Machine-learning estimates, not calculations

{"compound": "SrTiN2(001) on Cu2ZnSnS4(100)", "method": "ML-predicted r²SCAN+rVV10", "separation work [J/m²]": 0.79}
{"compound": "SrZn2P2(0001) on K2O(111)", "method": "ML-predicted r²SCAN+rVV10", "separation work [J/m²]": 0.37}
{"compound": "Pt2Ge3(100) on Al2TiO5(010)", "method": "ML-predicted r²SCAN+rVV10", "remark": "this method failed a lab check: work of separation", "separation work [J/m²]": 0.89}
{"compound": "Ti3AlC(100) on TiO(20-1)", "method": "ML-predicted r²SCAN+rVV10", "separation work [J/m²]": 4.32}
{"compound": "BaAgP(10-12) on As2SO6(001)", "method": "ML-predicted r²SCAN+rVV10", "separation work [J/m²]": 0.76}
{"compound": "Mo(111) on CdP2(100)", "method": "ML-predicted r²SCAN+rVV10", "remark": "this method failed a lab check: work of separation", "separation work [J/m²]": 2.34}
{"compound": "NiAl(110) on ScTaO4(010)", "method": "ML-predicted r²SCAN+rVV10", "remark": "this method failed a lab check: work of separation", "separation work [J/m²]": 1.07}
{"compound": "Pnnm Ti2Se(110) on P21/m V2O5(001)", "method": "ML-predicted r²SCAN+rVV10", "remark": "this method failed a lab check: work of separation", "separation work [J/m²]": 4.13}
{"compound": "ScPt(110) on Ba2MgWO6(110)", "method": "ML-predicted r²SCAN+rVV10", "remark": "this method failed a lab check: work of separation", "separation work [J/m²]": 1.61}
{"compound": "Pm-3m Na3OCl(110) on I-42d AgGaSe2(101)", "method": "ML-predicted r²SCAN+rVV10", "separation work [J/m²]": 0.7}
{"compound": "BaNb4O6(100) on NdCd(100)", "method": "ML-predicted r²SCAN+rVV10", "separation work [J/m²]": 2.64}
{"compound": "Au(001) coating on LaScO3(010)", "method": "ML-predicted r²SCAN+rVV10", "remark": "this method failed a lab check: a work of adhesion's change between two substrates", "ideal work of separation (W_sep) [J/m²]": 1.23}
{"compound": "Ta2Se(001) on Ba3W2O9(11-20)", "method": "ML-predicted r²SCAN+rVV10", "remark": "this method failed a lab check: work of separation", "separation work [J/m²]": 0.34}
{"compound": "V3Sn(111) on Pd(111)", "method": "ML-predicted r²SCAN+rVV10", "separation work [J/m²]": 4.57}
{"compound": "CoSi(100) on GaSb(100)", "method": "ML-predicted r²SCAN+rVV10", "remark": "this method failed a lab check: work of separation", "separation work [J/m²]": 1.9}
{"compound": "TiSi(110) on HfSiO4(110)", "method": "ML-predicted r²SCAN+rVV10", "remark": "this method failed a lab check: work of separation", "separation work [J/m²]": 0.87}
{"compound": "monoclinic MoO2(10-1) on BaMoO3(111)", "method": "ML-predicted r²SCAN+rVV10", "separation work [J/m²]": 3.16}
{"compound": "Pm-3m HfRu(110) on Fm-3m Na2Se(111)", "method": "ML-predicted r²SCAN+rVV10", "remark": "this method failed a lab check: work of separation", "separation work [J/m²]": 0.66}
{"compound": "Sr3GaN3(10-11) on TiO2(100) (P42/mnm)", "method": "ML-predicted r²SCAN+rVV10", "separation work [J/m²]": 0.98}
{"compound": "Pm-3m Ca3BiN(110) on Pm-3m BaZrO3(110)", "method": "ML-predicted r²SCAN+rVV10", "separation work [J/m²]": 0.69}
{"compound": "CoSi2(110) on Ho2O3(110)", "method": "ML-predicted r²SCAN+rVV10", "remark": "this method failed a lab check: work of separation", "separation work [J/m²]": 1.7}
{"compound": "Ni(001) coating on Ta2O5(100)", "method": "ML-predicted r²SCAN+rVV10", "remark": "this method failed a lab check: a work of adhesion's change between two substrates", "ideal work of separation (W_sep) [J/m²]": 1.44}
{"compound": "ScF3(110) on CsAu(110)", "method": "ML-predicted r²SCAN+rVV10", "separation work [J/m²]": 0.51}
{"compound": "Fm-3m Co2MnSi(110) on Pm-3m PrHg(100)", "method": "ML-predicted r²SCAN+rVV10", "separation work [J/m²]": 3.19}
{"compound": "β-Co(110) on Ba2ZrS4(001)", "method": "ML-predicted r²SCAN+rVV10", "remark": "this method failed a lab check: work of separation", "separation work [J/m²]": 1.26}
{"compound": "MgPd(110) on Li3Sb(110)", "method": "ML-predicted r²SCAN+rVV10", "remark": "this method failed a lab check: work of separation", "separation work [J/m²]": 1.57}
{"compound": "P-6m2 MoC(11-20) on Im-3m Li(100)", "method": "ML-predicted r²SCAN+rVV10", "separation work [J/m²]": 2.48}
{"compound": "V3B4(110) on Ca4As2O(001)", "method": "ML-predicted r²SCAN+rVV10", "remark": "this method failed a lab check: work of separation", "separation work [J/m²]": 1.36}
{"compound": "Cmcm LaRh(010) on Cmcm Ta3N5(001)", "method": "ML-predicted r²SCAN+rVV10", "remark": "this method failed a lab check: work of separation", "separation work [J/m²]": 2.12}
{"compound": "PtSb(10-10) on Rb2PtC2(10-10)", "method": "ML-predicted r²SCAN+rVV10", "remark": "this method failed a lab check: work of separation", "separation work [J/m²]": 0.54}
{"compound": "Bi(0001) on Co-ended CoSi(111) (FeSi structure)", "method": "ML-predicted r²SCAN+rVV10", "remark": "this method has passed no lab check, and failed one on pairs that react", "ideal work of separation (W_sep) [J/m²]": 0.99}
{"compound": "hexagonal YSi2(11-20) on Ta5Ge3(110)", "method": "ML-predicted r²SCAN+rVV10", "separation work [J/m²]": 3.08}